crystal & symmetry & theory & remark & highest-frequency Γ mode without LO–TO splitting [cm^-1] \\
\hline
K2InP2S7 & C2/m, monoclinic & ML-r2SCAN+rVV10 & without LO-TO splitting & 626 \\